Machine-learning estimates, not calculations

CrB-type NiB(111) on tetragonal FePt(001) / surrogate r²SCAN+rVV10 / work of separation 4.8 J/m²
cubic TaIr3(111) on hexagonal AlN(11-20) / surrogate r²SCAN+rVV10 (remark: this method failed a lab check: work of separation) / work of separation 2.9 J/m²